ML-HSE06 with spin–orbit coupling gives InAs0.3125P0.6875/Cd0.375Mg0.625S0.9375Se0.0625 on InP(001) (remark: this method failed a lab check) a hole barrier from the first layer into the second of 1.5 eV.
ML-HSE06 with spin–orbit coupling predicts that an In₀.₁₈₇₅Ga₀.₈₁₂₅P₀.₅Sb₀.₅/Al₀.₁₈₇₅Ga₀.₈₁₂₅As heterostructure, strained to In₀.₀₆₂₅Ga₀.₉₃₇₅P (001) (remark: this method failed a lab check) has a hole barrier from the first layer into the second of 0.7 eV.